# Estimates from a network trained on simulations for possibly hypothetical materials (not first-principles results)

Sr0.5Pb0.5TiO3/SrHf0.75Sn0.25O3 heterostructure on SrTiO3(001) by an ML model of a dielectric-dependent hybrid with spin–orbit coupling (remark: this method failed a lab check) → hole barrier from the first layer into the second 1.65 eV